Machine-learning estimates, not calculations

crystal & symmetry & system & method & remark & result \\
\hline
quartz-type GeO2 & - & first-neighbour pair formed by one Ba atom in place of a host Ge atom and the As_O substitutional defect & surrogate HSE06 & shallow levels aren't counted & ε(+1/0) referenced to the valence band edge 3.03 eV \\
θ-Al2O3 & - & one Zr atom in place of a host Al atom directly beside a single In atom replacing Al & surrogate HSE06 & - & binding energy when E_F lies at the conduction band's bottom 0.41 eV \\
sinoite (Si2N2O) & - & Se in place of one N atom next to a vacant O site & surrogate HSE06 & shallow levels aren't counted & ε(-2/-3) − E_V 6.59 eV \\
α-quartz SiO2 & - & K atom at an interstitial site next to interstitial Li & estimated HSE06 & shallow levels aren't counted & ε(+2/0) referenced to the valence band edge 5.03 eV \\
diamond cubic Si & Fd-3m & nearest-neighbor pair of Ga in place of one Si atom and B at a Si site & estimated HSE06 & shallow levels aren't counted & distance of the -1/-2 level below the conduction band 0.7 eV \\
zinc-blende GaAs & - & Ba on Ga's site next to interstitial F & ML-HSE06 & - & charge-conserving binding energy for Ba_Ga(0) + F_i(-1) → Ba_Ga–F_i(-1) 0.7 eV \\
polar orthorhombic HfO2 & - & one K atom in place of a host Hf atom in the first coordination shell of the P_Hf substitutional defect & ML-predicted HSE06 & shallow levels aren't counted & +1/0 ionization level above the VBM 0.96 eV \\
4H-SiC & P63mc & vanadium (V, which isn't a vacancy) on C's site next to vanadium (V, which isn't a vacancy) on Si's site & ML-HSE06 hybrid DFT & shallow levels aren't counted & (3+/2+) thermodynamic transition level above the valence band edge 0.01 eV \\
wurtzite GaN & - & complex of a Zr_Ga substitution and a Fe_i interstitial & surrogate HSE06 & - & binding energy, neutral complex from neutral partners 0.3 eV \\
β-Ga2O3 & - & Fe interstitial beside a Si atom occupying a Ga site & ML-predicted HSE06 & - & pair binding energy at total charge +2 -0.51 eV \\
monoclinic ZrO2 & - & complex of an extra, interstitial C atom and a F interstitial & ML-predicted HSE06 & - & binding energy associated with C_i(+4) + F_i(-1) → C_i–F_i(+3) 1.39 eV \\
wurtzite AlN & - & C_Al-O_N complex & ML-predicted HSE06 & shallow levels aren't counted & transition level above valence band (0/-2) 4.45 eV \\